Estimates for ideal, clean interfaces

compound & theory & remark & work of separation [J/m^2] \\
\hline
cubic ZrRu(111) deposited on cubic AlAs(100) & ML-r2SCAN+rVV10 & this method failed a lab check: work of separation & 3.32 \\
cubic Laves phase YPt$_{2}$(110) deposited on monoclinic Pt$_{5}$Se$_{4}$(001) & ML-r2SCAN+rVV10 & - & 1.98 \\
interface between Ta(110) and Nb-terminated NbB$_{2}$(0001) (aluminium diboride type) & ML-r2SCAN+rVV10 & this method has passed no lab check, and failed one on pairs that react & 5.57 \\
orthorhombic AuSn$_{4}$(001) deposited on cubic ScPt(110) & ML-r2SCAN+rVV10 & - & 1.67 \\
Cmcm ScSi(010) on Pnma Sr2Si(100) & ML-r2SCAN+rVV10 & this method failed a lab check: work of separation & 0.82 \\
hexagonal K$_{3}$Sb(0001) deposited on tetragonal YPO$_{4}$(100) & ML-r2SCAN+rVV10 & - & 0.45 \\
rhombohedral CaUO$_{4}$(01$\bar{1}$2) deposited on cubic MgS(100) & ML-r2SCAN+rVV10 & - & 0.6 \\
monoclinic MnPS$_{3}$(001) deposited on cubic BaF$_{2}$(111) & ML-r2SCAN+rVV10 & - & 0.28 \\